BGO (bismuth orthogermanate), Bi-site Pb, in the growth regime where the defect forms most readily | ML-r2SCAN with HSE06 band edges (remark: further charges may be stable) | formation energy ΔE$_f$ with the Fermi level at the center of the bandgap: 0.1 eV
Rh(111) bonded to InTaO$_4$($\bar{1}$11) | ML-r2SCAN+rVV10 (remark: this method failed a lab check) | separation work: 1.5 J/m2
ordered Cs$_{0.5}$Rb$_{0.5}$Li$_2$As in Pmm2 | ML-r2SCAN+rVV10 | effective mass of electrons: 0.26 m_0
LaPd$_3$ deposited on GaP(001) | ML-r²SCAN | energy per unit interface area: 0.1 J/m2
In$_{0.9375}$Ga$_{0.0625}$As$_{0.625}$P$_{0.375}$/Al$_{0.625}$Ga$_{0.375}$As$_{0.375}$Sb$_{0.625}$, (001) orientation, at the in-plane lattice constant of GaAs | ML-HSE06+SOC (remark: this method failed a lab check) | band offset CBM(Al$_{0.625}$Ga$_{0.375}$As$_{0.375}$Sb$_{0.625}$) − CBM(In$_{0.9375}$Ga$_{0.0625}$As$_{0.625}$P$_{0.375}$): 0.6 eV
a-SiO$_2$/(Te,Ce)O$_x$/a-HfO$_2$ (Te:Ce = 75:25 in the interlayer) | ML-r²SCAN (remark: a learned potential made the glass; this method failed a lab check; the HfO2 is largely crystalline) | ΔV$_{th}$: -0.74 V
YFeSi (yttrium iron silicide) in Imma | ML-r²SCAN | ω$_p$: 2.3 eV
InP$_{0.75}$As$_{0.25}$/Ga$_{0.75}$Al$_{0.25}$Sb, (001) orientation, at the in-plane lattice constant of InP | ML-HSE06+SOC (remark: this method failed a lab check) | band offset VBM(InAs$_{0.25}$P$_{0.75}$) − VBM(Al$_{0.25}$Ga$_{0.75}$Sb): -1.0 eV
MnGeF6 in P-31c | ML-r²SCAN | shear modulus μ: 26 GPa
Co3CuFe2O8 in Pmmm, (001) surface | ML-r²SCAN | work function Φ: 5.3 eV
AgCu2AsO4 in Cc | ML-r2SCAN+rVV10 | formation energy per atom: -0.8 eV per atom
ordered Ga$_{0.5}$Al$_{0.5}$As in R3m, Ga-site Mg | ML-r2SCAN with HSE06 band edges (remark: further charges may be stable) | charge-state transition level (0/−) referenced to the VBM: 0.0 eV
Rb$_2$UNp$_2$Se$_6$ (rubidium uranium neptunium selenide) in P$\bar{1}$ | ML-r2SCAN+rVV10 | effective mass of electrons: 3 m_0
Li2CrO4 in Cmcm, (010) surface, from the bulk band edges | ML-HSE | IP: 8.9 eV
glassy zirconium hafnium silicon aluminum oxynitride (Zr$_{0.62}$Hf$_{0.14}$Si$_{0.13}$Al$_{0.11}$O$_{1.589}$N$_{0.237}$) | ML-r²SCAN (remark: a learned potential made the glass) | static k value: 20
Tl(0001)/monolayer SnS$_2$ | ML-r2SCAN+rVV10 | rigid work of separation: 0.6 J/m2